At the ML-DFT-r2SCAN level, In3 La2 Mg1 Pt4 in P-4m2 shows a resistivity × MFP, worst axis of 24 ×10⁻¹⁶ Ω m².
According to ML-DFT-r2SCAN, BaSrGa in I4mm has a resistivity × MFP, worst axis of 45 ×10⁻¹⁶ Ω m².